Lu2TeMoPt2O13 (space group Fd-3m, cubic) / ML-DFT (r2SCAN) / m_e*: 1.43 m_0
MnFeSi4O10 (space group Pnma, orthorhombic) / ML-hybrid DFT (HSE06) / ε_∞: 2.58
Ba7Bi4Se13 (space group C2/c, monoclinic) / ML-HSEsol / predicted band-gap energy: 1.76 eV
amorphous La0.6Si0.23Ta0.17O1.78 / ML-hybrid DFT (HSE06) (remark: a learned potential made the glass) / predicted band gap (tail states included): 5.30 eV
Ti3VCr(100) (space group P21/m, monoclinic) / ML-DFT (r2SCAN) / WF: 3.50 eV
amorphous B0.51Al0.27Zr0.22O1.61 / ML-DFT (r2SCAN) (remark: a learned potential made the glass) / dielectric constant κ (static): 8.4
LiBiSeO (space group P63mc, hexagonal) / ML-r²SCAN+rVV10 / hole mass: 0.82 m_0
bilayer GaP / ML-r²SCAN+rVV10 (remark: this method failed a lab check) / work of separation: 0.354 J/m2
ScSi3 (space group Cmcm), (010) surface / ML-r²SCAN+rVV10 / WF: 4.60 eV
In2ZrF6 (space group C2/m, monoclinic) / ML-r²SCAN+rVV10 / hole mass: 0.89 m_0
PbTi4N3(10-11) (space group P63/mmc, hexagonal) / ML-DFT (LDA) / E_surf: 1.76 J/m2
Te3Rh3Ga2 (space group Amm2, orthorhombic) / ML-DFT (r2SCAN) / predicted band-gap energy: 0.00 eV
SnTeS4 (space group P2/m, monoclinic) / ML-r²SCAN+rVV10 (remark: without LO-TO splitting) / top zone-centre optical mode: 330 cm⁻¹
LaH2Br (space group P-6, hexagonal) / ML-r²SCAN and r²SCAN+rVV10 / static relative permittivity: 11.9
WC-terminated ζ-Fe2N-type W2C (110) covered by Ir (001) / ML-r²SCAN+rVV10 (remark: this method failed a lab check) / work of separation: 5.40 J/m2
HfZn2/Ge (111) metal-semiconductor junction / ML-DFT (r2SCAN) / areal energy density of the interface: 0.43 J/m2